Predictions of a model fitted to DFT for known or invented materials:

Formula & Space group & System & Method & Result \\
\hline
Ni1 P2 Ti2 & #194 & - & ML-DFT-r2SCAN & plasma frequency 2.1 eV \\
(101) Ga2 Ge1 S1 surface & #122 & from the bulk band edges & ML-r2SCAN+rVV10 & ionization energy 5.0 eV \\
Cd1 Lu2 S4 & #62 & - & ML-DFT-r2SCAN & electronic permittivity by r2SCAN 5.7 \\
Er11 S14 & #2 & - & ML-DFT-r2SCAN & bulk modulus 80 GPa \\
Mg1 N2 Zr1 & #194 & migration of the Mg vacancy, ion charge: 2, path: the easiest & ML-HSE06 on a learned potential's paths & migration barrier 1.8 eV \\
B2 Mg2 O11 Sc2 Zn3 & #119 & - & ML-DFT-r2SCAN & electronic permittivity by r2SCAN 3.6 \\
Ga2CS & Pna21 & - & ML-DFT-r2SCAN & static dielectric constant 12 \\
Be7P3ON9 & Pmc21 & - & ML-r2SCAN+rVV10 & electron effective mass 0.6 electron masses \\
ordered Na$_2$Sr$_{0.5}$Ca$_{0.5}$GeO$_4$ & #1 & - & ML-HSE06, on the structure from r2SCAN & electronic permittivity in HSE06 2.7 \\
PtSi on an InGaP$_2$(110) substrate & - & - & ML-DFT-r2SCAN & interface energy 0.7 J/m² \\
(110) N4 Sc1 Ti4 surface & #87 & - & ML-RPBE & adsorption energy of CO by RPBE -2.4 eV \\
Ba3Y8SnPd4Se16 & P1 & at 300 K & ML-r2SCAN+rVV10 & isotopically pure lattice thermal conductivity 0.7 W/(m K) \\